Surrogate-model predictions for possibly hypothetical materials (not first-principles results)

ML-r²SCAN+rVV10 predicts that a stack of two RaO monolayers (remark: this method failed a lab check) has a work of adhesion of 0.401 J/m².

ML-r²SCAN+rVV10 predicts that a stack of two Bi3Se4 monolayers (remark: this method failed a lab check) has a work of adhesion of 0.315 J/m².